1. Y2Si2O7 in P21/c, point defect H_i, in the growth environment that most promotes this defect: ML-r2SCAN with HSE06 band edges (remark: further charges may be stable) formation energy with the Fermi level at midgap 1.31 eV
2. Ag5SbTe4 in Cmc21, Ag vacancy, in the growth that favours it most: ML-r2SCAN with HSE06 band edges (remark: further charges may be stable) formation energy with the Fermi level at midgap -0.06 eV
3. La3Mg5Tl3Sb4Te13 in I-4, point defect Pu_Te, in the growth environment that most promotes this defect: ML-r2SCAN+rVV10 with HSE06 band edges (remark: further charges may be stable) formation energy with the Fermi level at midgap 2.94 eV
4. Ca3Sc2Ge3O12 in Ia-3d, point defect Li_Ca, in the growth environment that most promotes this defect: ML-r2SCAN with HSE06 band edges (remark: further charges may be stable) formation energy with the Fermi level at midgap 0.76 eV
5. SnGeS3 in P21/c, N on S's site, in the growth that favours it most: ML-r2SCAN+rVV10 with HSE06 band edges (remark: further charges may be stable) formation energy with the Fermi level at midgap 1.69 eV
6. SnS in Cmcm, interstitial B: an ML model of the study of a defect (r2SCAN+rVV10, against HSE06's band edges) (remark: further charges may be stable) defect formation energy at mid-gap under the most favorable growth conditions 2.07 eV
7. Tl2NHCl2 in Ibam, point defect Sn_Tl: an ML model of the study of a defect (r2SCAN, against HSE06's band edges) (remark: further charges may be stable) defect formation energy at mid-gap under the most favorable growth conditions 1.00 eV
8. NbSe2Cl2 in P-1, Br on Cl's site, in the growth that favours it most: ML-r2SCAN+rVV10 with HSE06 band edges (remark: further charges may be stable) formation energy with the Fermi level at midgap 0.22 eV
9. SrDy2O4 in Pnma, O vacancy, in the growth that favours it most: ML-r2SCAN with HSE06 band edges (remark: further charges may be stable) formation energy with the Fermi level at midgap -0.91 eV
10. Li9Ag3As4 (lithium silver arsenide) in I-42m, point defect Na_i: an ML model of the study of a defect (r2SCAN+rVV10, against HSE06's band edges) (remark: further charges may be stable) defect formation energy at mid-gap under the most favorable growth conditions 2.42 eV
11. HgBe7Te8 (mercury beryllium telluride) in F-43m, point defect Te_Hg, in the growth environment that most promotes this defect: ML-r2SCAN+rVV10 with HSE06 band edges (remark: further charges may be stable) formation energy with the Fermi level at midgap 2.19 eV
12. Sr2In2O5 in C2/m, C on O's site, in the growth that favours it most: ML-r2SCAN with HSE06 band edges (remark: further charges may be stable) formation energy with the Fermi level at midgap 4.07 eV
13. YSbSi2As8Te6 in P3, interstitial H: an ML model of the study of a defect (r2SCAN+rVV10, against HSE06's band edges) (remark: further charges may be stable) defect formation energy at mid-gap under the most favorable growth conditions 1.25 eV
14. C13H14N6O2 in P-1, point defect In_H, in the growth environment that most promotes this defect: ML-r2SCAN with HSE06 band edges (remark: further charges may be stable) formation energy with the Fermi level at midgap 2.99 eV
15. Cd2(SO4)(OH)2 in C2/c, point defect In_Cd, in the growth environment that most promotes this defect: ML-r2SCAN with HSE06 band edges (remark: further charges may be stable) formation energy with the Fermi level at midgap -0.21 eV
16. BaSiN2 in Cmce, point defect K_Ba, in the growth environment that most promotes this defect: ML-r2SCAN with HSE06 band edges (remark: further charges may be stable) formation energy with the Fermi level at midgap -0.34 eV
17. Zn2P2O7 in C2/c, point defect B_O, in the growth environment that most promotes this defect: ML-r2SCAN with HSE06 band edges (remark: further charges may be stable) formation energy with the Fermi level at midgap 4.27 eV
18. InS (indium sulfide) in Pnnm, point defect Mg_In: an ML model of the study of a defect (r2SCAN, against HSE06's band edges) (remark: further charges may be stable) defect formation energy at mid-gap under the most favorable growth conditions 1.40 eV
19. Ag3TaTe2Se2 in Cmm2, interstitial H: an ML model of the study of a defect (r2SCAN, against HSE06's band edges) (remark: further charges may be stable) defect formation energy at mid-gap under the most favorable growth conditions 1.91 eV
20. La2CrVS6 (lanthanum chromium vanadium sulfide) in P21/c, point defect Mg_i: an ML model of the study of a defect (r2SCAN+rVV10, against HSE06's band edges) (remark: further charges may be stable) defect formation energy at mid-gap under the most favorable growth conditions 1.53 eV
21. MgAl2SiN4 in I-42m, point defect Mn_i: an ML model of the study of a defect (r2SCAN, against HSE06's band edges) (remark: further charges may be stable) defect formation energy at mid-gap under the most favorable growth conditions 3.94 eV
22. AgCuPbCaTe4 in I-4, point defect N_Te, in the growth environment that most promotes this defect: ML-r2SCAN+rVV10 with HSE06 band edges (remark: further charges may be stable) formation energy with the Fermi level at midgap 3.50 eV
23. SrAu2F8 (strontium gold fluoride) in P21/c, point defect F_i, in the growth environment that most promotes this defect: ML-r2SCAN with HSE06 band edges (remark: further charges may be stable) formation energy with the Fermi level at midgap 1.44 eV
24. Ag2ZnIn2S5 (silver zinc indium sulfide) in Cm, point defect Ba_In, in the growth environment that most promotes this defect: ML-r2SCAN with HSE06 band edges (remark: further charges may be stable) formation energy with the Fermi level at midgap 1.56 eV
25. YCuTeS in P21/c, interstitial H, in the growth that favours it most: ML-r2SCAN with HSE06 band edges (remark: further charges may be stable) formation energy with the Fermi level at midgap 1.74 eV
26. Lu2Si4CN6 in P21/c, point defect Lu_Si, in the growth environment that most promotes this defect: ML-r2SCAN with HSE06 band edges (remark: further charges may be stable) formation energy with the Fermi level at midgap 2.99 eV
27. Cd3BeS4 in I-42m, Ir on Cd's site: an ML model of the study of a defect (r2SCAN, against HSE06's band edges) (remark: further charges may be stable) defect formation energy at mid-gap under the most favorable growth conditions 1.99 eV
28. ordered In0.25Al0.75Sb in P-43m, point defect Al_In, in the growth environment that most promotes this defect: ML-r2SCAN+rVV10 with HSE06 band edges (remark: further charges may be stable) formation energy with the Fermi level at midgap -0.06 eV
29. laurionite-type Ba(OH)I, point defect K_Ba, in the growth environment that most promotes this defect: ML-r2SCAN+rVV10 with HSE06 band edges (remark: further charges may be stable) formation energy with the Fermi level at midgap 0.33 eV
30. KY2CuSe4 (potassium yttrium copper selenide) in Cmcm, point defect H_i: an ML model of the study of a defect (r2SCAN+rVV10, against HSE06's band edges) (remark: further charges may be stable) defect formation energy at mid-gap under the most favorable growth conditions 1.84 eV
31. Cu2HgSiTe3S in Cm, point defect F_i: an ML model of the study of a defect (r2SCAN+rVV10, against HSE06's band edges) (remark: further charges may be stable) defect formation energy at mid-gap under the most favorable growth conditions 1.39 eV
32. Ba6Mg7F26 (barium magnesium fluoride) in Immm, point defect N_Ba, in the growth environment that most promotes this defect: ML-r2SCAN with HSE06 band edges (remark: further charges may be stable) formation energy with the Fermi level at midgap 3.72 eV